Every entry in this file is a machine-learned estimate of what the listed functional would return, not a calculated or measured result. Some random noise has been added.

Density functional theory with ML-estimated r²SCAN+rVV10 puts the relaxed separation work (lower of the values for leaving the impurity on the film or on the substrate) for the Sb (0001)/B-terminated aluminium diboride-structured ScB$_2$ (11-21) interface after the addition of O at 12.4 atoms per nm² (remark: this method has passed no lab check, and failed one on pairs that react) at 0.19 J/m^2.
When substitutional B located at the Si (100)/Sc$_{0.6}$La$_{0.4}$O$_{1.5}$ boundary (remark: an idealized interface; a learned potential made the glass) is treated with ML-estimated r²SCAN, the segregation energy per dopant atom is -0.5 eV.
Q: What is the ML-estimated HSE06 neutral-interstitial binding energy for the vacancy-dopant cluster Si2V in diamond-cubic Ge (Fd-3m) after capturing a single Mn interstitial? A: 4.2 eV.
For reference, the ML-estimated r²SCAN relaxed adhesion energy (work per area to split the interface, minimized over which surface keeps the impurity) for Sc (0001) in contact with B-terminated aluminium diboride-structured ZrB$_2$ (0001) across an interface containing 0.43 ML of F (remark: not checked against measurements) is 5.93 J/m^2.
